Compound  Method  Remark  W<sub>sep</sub> [J m⁻²]
Li (110) deposited on FeSi-structured RhSi (110)  ML-r2SCAN+rVV10  this method failed a lab check  2.36